Machine-learning estimates for materials that may not exist:

ML-r2SCAN gives K4Ti(CN)6 (P21/c) a predicted VBM–CBM gap of 1.55 eV.
ML-r2SCAN+rVV10 with HSE06 band edges predicts that Cmcm KCuO2(010) on F-43m InP(100), fit 2 has a VBO (KCuO2 relative to InP) of -2.01 eV.
ML-r2SCAN+rVV10 gives Au(001) on CaTiO3(001) (orthorhombic perovskite structure) (remark: this method failed a lab check) an interface separation energy of 0.79 J m-2.
an ML model of a dielectric-dependent hybrid + SOC gives the interface of lanthanum scandate with La0.5Y0.5Al0.5Lu0.5O3, pseudomorphic on Sr0.5Pb0.5TiO3(001) (remark: this method failed a lab check) a VBO (LaScO3 relative to La0.5Y0.5Al0.5Lu0.5O3) of -0.13 eV.